crystal, space group, system, theory, remark, result
LaCo2Cu3, Cmmm, -, ML-r2SCAN meta-GGA, -, bulk modulus B 115 GPa
monoclinic CuPuI6, C2, -, ML-r²SCAN+rVV10, -, predicted band gap 0.17 eV
trigonal Ca6Pd2Ag, P-31m, -, ML-r2SCAN meta-GGA, -, room-temperature resistivity 19.3 micro-ohm cm
interface between zirconium(0001) and TiSi-terminated pentatitanium trisilicide (0001) (Mn5Si3 type), -, -, ML-r²SCAN+rVV10, this method failed a lab check, reversible work per unit area to separate the interface into two free surfaces 3.78 J/m^2
1L-SnSe contacted by tungsten(110), -, -, ML-r²SCAN+rVV10, -, unrelaxed work of separation W_sep 3.78 J/m^2
SrCaSe2, Cm, -, ML-HSE06 hybrid DFT, -, electronic dielectric constant 4.89
(10-10)-oriented trigonal MgIn2C2 surface, P-3m1, from the bulk band edges, ML-HSE06 hybrid DFT, -, ionization energy 3.95 eV
melt-quenched amorphous In19.4Sn10.6Si6.6O63.4, -, -, ML-r2SCAN meta-GGA, a learned potential made the glass, static relative permittivity 13.4
monoclinic La2ZnSeS3, P21/m, -, ML-HSE06 hybrid DFT, -, predicted band gap 2.04 eV
"film of beryllium telluride (110) on copper(100), fit 2", -, -, ML-r²SCAN+rVV10, this method failed a lab check, work per unit area to separate the interface into two free surfaces 1.36 J/m^2
Yb on AlN(0001), -, -, ML-r2SCAN meta-GGA, -, interfacial energy 1.25 J/m^2
Ga4SiGeF12, Pm-3m, at 300 K, ML-r²SCAN+rVV10, -, isotopically pure κph 0.70 W/m-K
LiLuSn, P63mc, -, ML-r2SCAN meta-GGA, -, formation energy per atom -0.65 eV per atom
Tb2Mg(SeO4)2(TeO3)2, Pm, at 300 K, ML-r²SCAN+U, -, isotopically pure κph 1.46 W/m-K
film of calcium fluoride (110) on gold(III) oxide (110), -, -, ML-r²SCAN+rVV10, this method failed a lab check, work per unit area to separate the interface into two free surfaces 1.16 J/m^2
(0001)-oriented hexagonal ZnHf2Ti2N3 surface, P63/mmc, -, ML-r2SCAN meta-GGA, -, surface formation energy 1.91 J/m^2
interface between silver(111) and lithium fluoride (001) (rock salt type), -, -, ML-r²SCAN+rVV10, this method failed a lab check, reversible work per unit area to separate the interface into two free surfaces 0.36 J/m^2
CaMg2, Pm-3m, (211) surface, ML-r²SCAN+D4, -, E_vac − EF 3.21 eV
orthorhombic HfAl, Cmcm, "neutral Al vacancy (VAl), aluminum-rich environment", ML-r2SCAN meta-GGA, -, formation energy 2.74 eV
ZrIr, Cmcm, (111) surface, ML-r2SCAN meta-GGA, -, surface formation energy 1.86 J/m^2
Ge/In0.125Ga0.875As0.75P0.25 on GaP0.75Sb0.25(001), -, -, ML-HSE06 + spin-orbit coupling, this method failed a lab check, valence band lineup (first layer measured from the second layer) 0.65 eV
tetragonal ordered Ti5Si2.25Sn0.75, P42/mcm, -, ML-r2SCAN meta-GGA, -, modulus of rigidity 85 GPa
rhombohedral CaSc7O4, R3m, -, ML-r2SCAN meta-GGA, -, bulk modulus B 92 GPa
rhombohedral CsSr2CaSiTe3Se4, R-3, -, ML-r²SCAN+rVV10, -, bulk modulus B 23.7 GPa